- Li2HgHfF8 (space group I-4): ML-r²SCAN m_h 14 m₀
- Zr2TiAu4Sb4 (space group I-42m): ML-r²SCAN m_h 0.7 m₀